Neural-network predictions for possibly hypothetical materials (not simulated directly).

compound & space group & case & functional & remark & result \\
\hline
sodium hexafluoroplumbate(IV) (Na₂PbF₆) & Immm & - & ML-HSE06 & - & predicted band gap 4.93 eV \\
Zn(0001) in contact with YF₃(010) & - & - & ML-r²SCAN+rVV10 & this method failed a lab check & work of separation 0.29 J/m² \\
Mo31SiS64 & P-6m2 & - & ML-r²SCAN and r²SCAN+rVV10 & - & electronic permittivity 11.6 \\
a-SiAlGeOx (Si:Al:Ge = 61:29:10) & - & - & ML-r²SCAN+rVV10 & a learned potential made the glass & density 2.54 g/cm³ \\
a-Ge–P–Te–Se (20 at.% Ge, 21 at.% P, 47 at.% Te and 12 at.% Se) & - & - & ML-r²SCAN & a learned potential made the glass & static dielectric constant 21.9 \\
Zr₂NiSb₂ & P6̄m2 & - & ML-PBEsol & - & shear modulus 54 GPa \\
YPa₃N₆ & Ia3̄ & - & ML-r²SCANh & without LO-TO splitting & highest zone-center phonon frequency 684 cm-1 \\
iridium in platinum at 500 K & - & - & ML-r²SCAN & - & free energy of segregation to grain boundaries 0.04 eV \\
Ca3Mn2ZrO9 & P63/mmc & - & ML-r²SCAN+U & - & mean electron effective mass 2.18 m_e \\
CuPd(110) in contact with Li₃PO₄(110) & - & - & ML-r²SCAN+rVV10 with HSE06 band edges & - & electron barrier 4.96 eV \\
Mg4TeSe3 & Pmn21 & - & ML-r²SCAN+rVV10 & - & bulk modulus 47.3 GPa \\
Y2PtSi3 & P6/mmm & neutral Si vacancy, Si-rich & ML-r²SCAN & - & formation energy 2.25 eV \\
Y₃Hf₁₁Zn₄N₁₂ & P3m1 & - & ML-r²SCAN & - & formation energy -1.58 eV/atom \\
Sr₃Ga₂Si₄Ni₅As₉ & P4̄m2 & - & ML-r²SCAN & - & shear modulus 43.3 GPa \\
CaTe & Fm-3m & Ca migration by the interstitial mechanism, charge: 2, path: the easiest & ML-HSE06 on a learned potential's paths & - & migration barrier 0.79 eV \\
SbPO₅ & P2₁2₁2₁ & - & ML-r²SCAN & - & mean electron effective mass 0.51 m_e \\